Estimated by a model fitted to DFT

| Compound | Symmetry | System | Functional | Remark | Result |
|---|---|---|---|---|---|
| bixbyite Y2O3 | - | Li occupying one Y site with the Al-on-Y substitution as its nearest neighbour | surrogate HSE06 | - | binding energy (positive if they attract) (between neutral defects) 1.22 eV |
| ZrSiO4 | I41/amd | indium in place of one zirconium atom next to substitutional strontium on the zirconium sublattice | estimated HSE06 | - | binding energy (positive if they attract) (In_Zr(-1) + Sr_Zr(-1) → In_Zr–Sr_Zr(-2)) -0.07 eV |
| 4H-SiC | - | La on C's site next to Pd on C's site | estimated HSE06 | - | charge-conserving binding energy for La_C(+1) + Pd_C(0) → La_C–Pd_C(+1) 1.6 eV |
| cubic Sc2O3 | Ia-3 | nearest-neighbour configuration of Sn on the Sc sublattice and a single F interstitial | ML-estimated HSE06 | - | pair binding energy at total charge -2 0.01 eV |
| periclase (MgO) | - | complex of a single Zr atom replacing Mg and one As atom in place of a host Mg atom at nearest-neighbour separation | estimated HSE06 | shallow levels aren't counted | thermodynamic charge transition level (0/-1) from the valence band 5.61 eV |
| diamond | - | Y substituting for C paired with B substituting for C at nearest-neighbour distance | ML-predicted HSE06 | shallow levels aren't counted | thermodynamic -1/-2 level above the valence band 5.1 eV |
| zinc-blende ZnS | - | V_S defect adjacent to Ca substituting for Zn | ML-HSE06 | - | energy gain upon Ca_Zn(0) + v_S(-1) → Ca_Zn–v_S(-1) 0.77 eV |
| w-AlN | - | Ga_Al substitution beside an Al_N substitution | ML-estimated HSE06 | - | binding energy with the Fermi level at the conduction band's bottom 0.71 eV |
| GeO2 | - | diffusing Te interstitials with charge 0, α-quartz | ML-estimated HSE06 | - | migration barrier 0.84 eV |
| monoclinic Ga2O3 | - | Cl_O-Na_i complex | ML-HSE06 | - | Fermi-level-dependent binding energy at the host's own trapped hole's level -0.34 eV |
| zinc-blende GaAs | - | La-on-Ga substitution as a nearest neighbour of Si substituting for As | ML-estimated HSE06 | - | E_B (neutral) 0.17 eV |
| rhombohedral perovskite LaAlO3 | - | Sn_La-Li_i pair | ML-estimated HSE06 | shallow levels aren't counted | energy of the +2/0 transition above the valence band top 3.69 eV |
| α-quartz SiO2 | - | single Zr atom replacing Si adjacent to one C atom in an interstitial position | estimated HSE06 | shallow levels aren't counted | ε(0/-1) referenced to the valence band edge 5.23 eV |
| β-Si3N4 | - | Ag occupying one Si site as a nearest neighbour of a single N vacancy | ML-predicted HSE06 | shallow levels aren't counted | thermodynamic -2/-3 level above the valence band 4.87 eV |
| HfO2 | Pca21 | Hf interstitial beside a Cu_i interstitial | ML-HSE06 | - | fixed-charge binding energy (q = +6) -1.06 eV |
| bulk hexagonal BN | - | first-neighbour pair formed by Li at an interstitial site and substitutional Ta on the B site | ML-HSE06 | - | fixed-charge binding energy for Ta_B(0) + Li_i(-1) → Ta_B–Li_i(-1) 3.63 eV |
| silicon | - | nearest-neighbour pair of the Si monovacancy and an extra Mn atom between lattice sites | ML-estimated HSE06 | - | binding energy (positive if they attract) (v_Si(-1) + Mn_i(+1) → v_Si–Mn_i(0)) 2.86 eV |
| wurtzite GaN | - | Ge substituting for Ga paired with Te in place of one N atom | surrogate HSE06 | - | energy gain upon Ge_Ga(+1) + Te_N(+1) → Ge_Ga–Te_N(+2) -0.57 eV |
| anatase TiO2 | - | carbon atom at an interstitial site beside scandium at a titanium site | estimated HSE06 | shallow levels aren't counted | thermodynamic charge transition level (0/-1) from the valence band 3.56 eV |
| θ-Al2O3 | C2/m | complex of an As_O substitution and a vacancy on the Al site | surrogate HSE06 | - | association energy for As_O(+1) + v_Al(-2) → As_O–v_Al(-1) 4.37 eV |
| InGaZnO4 | P2/m | nearest-neighbor pair of Zn on the Ga site and Sr at a Ga site, an ordered alloy | ML-estimated HSE06 | - | binding energy (positive if they attract) (between neutral defects) 0.44 eV |
| 2H-MoS2 | P63/mmc | F atom occupying a S site paired with Sn on the Mo site | surrogate HSE06 | - | binding energy with the Fermi level at the conduction band's bottom 0.68 eV |
| zinc-blende AlAs | - | Ca(i)(+2) | estimated r2SCAN | - | diffusion barrier 1.52 eV |
| monoclinic ZrO2 | - | Ta at a site normally held by Zr immediately neighbouring Nb on the Zr sublattice | ML-estimated HSE06 | - | binding energy of the complex formed via Nb_Zr(-1) + Ta_Zr(+1) → Nb_Zr–Ta_Zr(0) 0.26 eV |
| Si2N2O | Cmc21 | migration of interstitial Cd, orthorhombic, charge 0 | surrogate r2SCAN | - | migration barrier 0.59 eV |
| 2H-WSe2 | - | Zr_W-V_W pair | ML-HSE06 | - | binding energy (positive if they attract) (Zr_W(-1) + v_W(-1) → Zr_W–v_W(-2)) 0.89 eV |
| rutile tin(IV) oxide | - | interstitial vanadium diffusion, q=+2 | ML-estimated r²SCAN | - | migration barrier 0.94 eV |
| bromellite (BeO) | - | Cu on Be's site next to interstitial Cl | surrogate HSE06 | - | energy lowering upon pairing, Cu_Be(-1) + Cl_i(0) → Cu_Be–Cl_i(-1) 1.01 eV |
| cubic InP | F-43m | extra, interstitial Cl atom next to a K interstitial | surrogate HSE06 | shallow levels aren't counted | E(+2/0) − E_VBM 0.54 eV |
| Cu2O | Pn-3m | complex of S substituting for O and Si replacing a Cu atom | ML-HSE06 | shallow levels aren't counted | 0/-1 thermodynamic level (from VBM) 1.81 eV |
| Hf0.5Zr0.5O2 in hafnia's polar orthorhombic form, with Hf and Zr in alternate (001) planes | - | nearest-neighbor pair of Mg in place of one Zr atom and F at an O site | ML-estimated HSE06 | shallow levels aren't counted | ε(-1/-3) − E_V 5.56 eV |
| zinc-blende CdTe | - | I_Te-In_Cd complex | ML-estimated HSE06 | - | energy lowering upon pairing, I_Te(+1) + In_Cd(+1) + 2 e⁻ → I_Te–In_Cd(0) -0.05 eV |